Estimates, from a fitted model

Table. ML-estimated temperature of fusion [K].
Y₆ErSn₆ = 1800
Eu₂₆In₉Re₈ = 1200
SrS5 = 740
TiH₄ = 700
SrSi₂O₅ = 1600
V3Ge2 = 1800
EuIr2 (Fd-3m) = 2100
LaIn2Ir = 1600